Estimated by a model fitted to DFT

According to surrogate HSE06, substitutional In on the Hf site paired with the Lu-on-Hf substitution at nearest-neighbour distance in o-HfO2 (space group Pca21) (remark: shallow levels aren't counted) has a transition level above valence band (+2/+1) of 0.36 eV.
According to ML-HSE06, Sn on C's site next to interstitial C in 4H-SiC (space group P63mc) (remark: shallow levels aren't counted) has a +2/+1 thermodynamic level (from VBM) of 1.37 eV.
At the ML-HSE06 level, Cl on O's site next to interstitial Li in monoclinic ZrO2 (space group P21/c) (remark: shallow levels aren't counted) shows a +1/0 level, VBM-referenced of 4.82 eV.
According to ML-estimated HSE06, a F atom occupying a Se site paired with Mg at a Zn site in zinc-blende ZnSe (remark: shallow levels aren't counted) has a ε(+1/-1) above the valence band maximum of 2.24 eV.
According to estimated HSE06, yttrium replacing an aluminum atom paired with interstitial beryllium in θ-Al2O3 (remark: shallow levels aren't counted) has a transition level above valence band (+2/0) of 4.84 eV.